Approximate values: calculated results with some random noise added.

The value we adopt for the approximate r²SCAN+rVV10 with HSE06 band edges ΔE$_{c}$ (La$_{2}$SiO$_{5}$ relative to SiO$_{2}$) of a lanthanum oxyorthosilicate (100)/trigonal silica(01$\bar{1}$1) junction is 0.59 eV.
Based on approximate HSE06, the segregation energy from bulk In$_{0.5}$Ga$_{0.5}$As for Se in place of As or P at the interface of In0.5Ga0.5As on InP(001) (1.43×10¹⁴ per cm²) is estimated at 0.02 eV.
Next is tellurium substituted for arsenic at the interface of Al$_{0.25}$Ga$_{0.75}$As grown on GaAs(001) (incorporated dose: 0.78x10^14 at/cm2), where approximate r2SCAN puts the segregation energy from bulk GaAs at about 0.03 eV.
Method: approximate r2SCAN; property: (0 0 1) in-plane migration barrier; structure: Zr interstitial migration in aluminum nitride (q = +2); value: 1.9 eV.
For the solute segregation energy ΔE$_{seg}$ referenced to a bulk-like site in Ge of substitutional Al on Ge or Si sites at the Ge/Si$_{0.25}$Ge$_{0.75}$(001) interface (incorporated dose: 1.59x10^14 at/cm2) (remark: the alloy is an ordered stand-in), approximate HSE06 yields about 0.0 eV.
Property: three-dimensional migration energy; system: diffusion of the $\mathrm{Be_{B}}$-$\mathrm{V_{B}}$ complex in boron nitride (F$\bar{4}$3m, zinc-blende, q = -4) (remark: The guest and the vacancy have formal charges of one sign, so they may repel, and be kept together only by the definition); approximate r2SCAN value: 3.51 eV.
Approximate r²SCAN+rVV10 with HSE06 band edges puts the ΔE$_{c}$ (AlAs relative to BaSrTi$_{2}$O$_{6}$) for an aluminum arsenide (110)/BST50(100) [perovskite (110)] junction at 2.0 eV.
For V3Sn on Ge(110) (remark: this method failed its lab check), approximate r²SCAN with HSE06 band edges gives the Schottky barrier height for electrons as 0.9 eV.
Within the approximate r2SCAN approximation, the maximum saddle-point energy of jumps in which the solute moves for As migration by the vacancy mechanism in SiC (P63mc, 4H, on Si's site, paired with a vacancy of Si, charge +1) (remark: The program warned of excitonic_instability at the lowest form or on the highest hop, so an electronic state may not be the lowest; At the highest saddle the closed shell isn't the lowest electronic state; If the spin changes on the way, to 2 unpaired electrons, the barrier in r2SCAN could be as low as 5.51 eV) takes the value 5.74 eV.
